Machine-learning estimates for materials that may not exist (not simulated directly):

| Formula | Theory | Remark | Work of separation W$_{sep}$ [J/m2] |
|---|---|---|---|
| YNiBi(110) deposited on cubic C(111) | ML-r2SCAN+rVV10 | this method failed a lab check | 3.79 |
| CoPt(001) deposited on BaZrO$_{3}$(100) | ML-r2SCAN+rVV10 | this method failed a lab check | 1.77 |